A fitted model's guesses

crystal, space group, method, estimated electronic band gap [eV]
AgAlPd₄, #12, ML-r²SCAN, 0.00